Estimates, from a fitted model

# ML-estimated enthalpy of formation [eV atom⁻¹]; ML-estimated Debye temperature [K]; ML-estimated thermal conductivity [W/m·K]; ML-estimated mean atomic volume [Å³]
scandium ruthenium silicide ScRu₁.₄₃Si₂.₅₇: -0.8 466 6.2 14.77
hafnium hydride HfH₄: -0.32 467 14.7 7.50
SrAlGeO4F: -3.1 506 3.14 12.10
VTeF11: -2.3 209 1.06 14.63
aluminum gold chloride AlAuCl₆: -1.0 147 1.39 26.8
lithium ytterbium fluoride Li₃YbF₆ (No. 15): -3.6 439 2.77 10.86
RbMn2Te2: -0.74 159 1.39 31.5
Pd-In compound Pd₃In: -0.48 270 56 15.71
LuO: -3.1 349 26.0 13.05
ytterbium telluride YbTe₃: -0.9 168 14.5 29.6
Cs₆TlV₂Ag₉S₁₃: -0.76 156 0.283 27.0
Cu₂BIr₂F₁₅: -1.9 214 1.79 13.07
thallium silver selenide TlAg₃Se₂ (No. 12): -0.20 134 0.237 22.9
nickel cerium silicide Ni₂CeSi: -0.66 266 14.5 16.75
strontium lithium lead fluoride Sr₂Li₂PbF₈: -3.4 331 1.22 13.63
LiEr(MoO₄)₂: -2.5 353 2.82 12.87
ClTe₂Tl₅: -0.46 107 0.416 31.5
gold oxide Au₂O: -0.01 99.1 3.76 17.88
Cs-Y-V compound CsY₃V₆: 0.05 212 3.45 23.2
ZrSi3: -0.56 592 29.4 16.29
ytterbium titanium sulfide Yb₂Ti₂S₇: -1.8 303 1.07 20.1
praseodymium tantalum oxide PrTaO₄ (No. 15): -3.5 400 2.73 13.34
potassium gadolinium antimonide K₃Gd₂Sb₃: -0.8 180 1.61 35.4
potassium manganese bromide K₂MnBr₄: -1.7 162 0.97 32.8